Machine-learning estimates, not calculations

cubic NbIr3(110) on top of orthorhombic CaTiO3(010) was studied in ML-r2SCAN+rVV10 (remark: this method failed a lab check: work of separation), where its work of separation (WoS) equals 2.25 J m-2.
Within ML-r2SCAN+rVV10, I4/mmm TiAl3(112) on I41md TaP(001) is found to have a work of separation (WoS) of 4.4 J m-2.
Pm-3m YZn(100) on Fm-3m Rh(100) was studied in ML-r2SCAN+rVV10, where its work of separation (WoS) equals 4.5 J m-2.
Fm-3m Ir2P(100) on Pnma Na2S5(011) was studied in ML-r2SCAN+rVV10 (remark: this method failed a lab check: work of separation), where its work of separation (WoS) equals 1.9 J m-2.
orthorhombic NiGe(001) on top of orthorhombic Cu3Al(100) was studied in ML-r2SCAN+rVV10, where its work of separation (WoS) equals 2.55 J m-2.
tetragonal Mn2Au(110) on top of hexagonal Cr2AlC(0001) was studied in ML-r2SCAN+rVV10, where its work of separation (WoS) equals 4.29 J m-2.
cubic La(100) on top of TiSi2(010) [Cmcm] was studied in ML-r2SCAN+rVV10, where its work of separation (WoS) equals 2.79 J m-2.
Within ML-r2SCAN+rVV10, I41/amd MoB(001) on R3m BaTiO3(11-20) (remark: this method failed a lab check: work of separation) is found to have a work of separation (WoS) of 1.33 J m-2.
Within ML-r2SCAN+rVV10, cubic Ag(110) on top of cubic LaPd3(100) is found to have a work of separation (WoS) of 2.34 J m-2.
Within ML-r2SCAN+rVV10, Pnma BaCu2Se2(001) on Pnnm CaCl2(010) is found to have a work of separation (WoS) of 0.62 J m-2.
Within ML-r2SCAN+rVV10, hexagonal CuS(0001) on top of hexagonal LaCu2(0001) is found to have a work of separation (WoS) of 3.76 J m-2.
rhombohedral KDyS2(0001) on top of tetragonal PrOI(001) was studied in ML-r2SCAN+rVV10, where its work of separation (WoS) equals 0.18 J m-2.
trigonal Sc2C(10-10) on top of tetragonal CuInSe2(103) was studied in ML-r2SCAN+rVV10 (remark: this method failed a lab check: work of separation), where its work of separation (WoS) equals 2.59 J m-2.
Within ML-r2SCAN+rVV10, tetragonal W5Si3(101) on top of tetragonal Mo5Ge3(110) is found to have a work of separation (WoS) of 4.46 J m-2.
Within ML-r2SCAN+rVV10, hexagonal Hf(0001) on top of cubic Ti3AlN(111) is found to have a work of separation (WoS) of 4.19 J m-2.
R-3m PtCoO2(01-12) on P63/mmc Ti2InN(10-10) was studied in ML-r2SCAN+rVV10, where its work of separation (WoS) equals 2.26 J m-2.
cubic PtIn2(110) on top of cubic KCl(100) was studied in ML-r2SCAN+rVV10 (remark: this method failed a lab check: work of separation), where its work of separation (WoS) equals 0.33 J m-2.
Within ML-r2SCAN+rVV10, orthorhombic ZrGeTe4(010) on top of orthorhombic NdRhO3(100) is found to have a work of separation (WoS) of 0.65 J m-2.
Within ML-r2SCAN+rVV10, cubic Mo(110) on top of orthorhombic LaFeO3(100) (remark: this method failed a lab check: work of separation) is found to have a work of separation (WoS) of 2.43 J m-2.
Within ML-r2SCAN+rVV10, cubic Ag(110) on top of cubic GeTe(100) (remark: this method failed a lab check: work of separation) is found to have a work of separation (WoS) of 1.12 J m-2.
cubic Co2MnGa(110) on top of trigonal BeF2(10-11) was studied in ML-r2SCAN+rVV10 (remark: this method failed a lab check: work of separation), where its work of separation (WoS) equals 0.6 J m-2.
cubic ThN(111) on top of cubic Cu(110) was studied in ML-r2SCAN+rVV10, where its work of separation (WoS) equals 2.99 J m-2.
Pnnm CrB4(100) on Amm2 BaTiO3(010) was studied in ML-r2SCAN+rVV10 (remark: this method failed a lab check: work of separation), where its work of separation (WoS) equals 2.4 J m-2.
Fm-3m ScSb(100) on F-43m InAs(110) was studied in ML-r2SCAN+rVV10 (remark: this method failed a lab check: work of separation), where its work of separation (WoS) equals 0.82 J m-2.